Within ML-r2SCAN+rVV10 with HSE06 band edges, a CoSi(110) (P2$_1$3) contact to Ag$_2$GeO$_3$(001) (P2$_1$2$_1$2$_1$) (remark: this method failed a lab check) is found to have an electron barrier of 0.03 eV. a PtCoO$_2$(0001) (R-3m) contact to SrCN$_2$(01-12) (R-3m) was studied in ML-r2SCAN+rVV10 with HSE06 band edges (remark: this method failed a lab check), where its electron barrier equals 1.85 eV. Within ML-r2SCAN+rVV10 with HSE06 band edges, a HoTe(100) (Fm-3m) contact to AlGaN$_2$(100) (Pmc2$_1$) [wurtzite (11-20)] (remark: this method failed a lab check; 4f levels left out) is found to have an electron barrier of 1.56 eV. Fm-3m Pt(110) on F-43m InSb(110) was studied in ML-r2SCAN+rVV10 with HSE06 band edges (remark: this method failed a lab check), where its electron barrier equals -0.18 eV. an Au(100) (Fm-3m) contact to BaF$_2$(111) (Fm-3m), lattice match 3 was studied in ML-r2SCAN+rVV10 with HSE06 band edges (remark: this method failed a lab check), where its electron barrier equals 4.22 eV. Within ML-r2SCAN+rVV10 with HSE06 band edges, a Ta(110) (Im-3m) contact to CsCl(110) (Pm-3m) (remark: this method failed a lab check) is found to have an electron barrier of 1.61 eV. Within ML-r2SCAN+rVV10 with HSE06 band edges, P63/mmc Mg(0001) on Fd-3m C(110) (remark: this method failed a lab check) is found to have an electron barrier of 4.26 eV. Within ML-r2SCAN+rVV10 with HSE06 band edges, a TaAs$_2$(10-1) (C2/m) contact to ZnSiO$_3$(100) (C2/c) (remark: this method failed a lab check) is found to have an electron barrier of 2.71 eV. Within ML-r2SCAN+rVV10 with HSE06 band edges, Fm-3m Pt(100) on Fm-3m KBr(100) (remark: this method failed a lab check) is found to have an electron barrier of 2.27 eV. Within ML-r2SCAN+rVV10 with HSE06 band edges, Pm-3m TmAu(100) on P63mc CdS(11-20) (remark: this method failed a lab check; 4f levels left out) is found to have an electron barrier of -0.15 eV. a FeCo(110) (Pm-3m) contact to Hf$_2$N$_2$S(01-11) (P-3m1), lattice match 3 was studied in ML-r2SCAN+rVV10 with HSE06 band edges (remark: this method failed a lab check), where its electron barrier equals 0.35 eV. Within ML-r2SCAN+rVV10 with HSE06 band edges, an YNi$_2$(100) (Fd-3m) contact to MgS(100) (Fm-3m) (remark: this method failed a lab check) is found to have an electron barrier of 0.87 eV. Within ML-r2SCAN+rVV10 with HSE06 band edges, a TiN(100) (Fm-3m) contact to ZrGeTe$_4$(010) (Cmc2$_1$) (remark: this method failed a lab check) is found to have an electron barrier of 0.30 eV. Within ML-r2SCAN+rVV10 with HSE06 band edges, a MnAs(10-10) (P6$_3$/mmc) contact to Zn$_2$V$_2$O$_7$(110) (C2/m) (remark: this method failed a lab check) is found to have an electron barrier of 0.37 eV. a Cs(100) (Im-3m) contact to RbDyS$_2$(0001) (R-3m) was studied in ML-r2SCAN+rVV10 with HSE06 band edges (remark: this method failed a lab check; 4f levels left out), where its electron barrier equals 1.09 eV. Within ML-r2SCAN+rVV10 with HSE06 band edges, a MoSi$_2$(101) (I4/mmm) contact to Al$_2$TiO$_5$(011) (Cmcm) (remark: this method failed a lab check) is found to have an electron barrier of 0.75 eV.